Estimates, from a fitted model

Bi₆O₁₂TeZn₄ [I4̄3m] shows an ML-estimated average volume per atom of around 17.09 Å³. STe₂Tm₂ shows an ML-estimated average volume per atom of around 31.2 Å³. HLiSZn₄ shows an ML-estimated average volume per atom of around 13.53 Å³. Gd5O4(TeO3)2Cl3 shows an ML-estimated average volume per atom of around 16.77 Å³.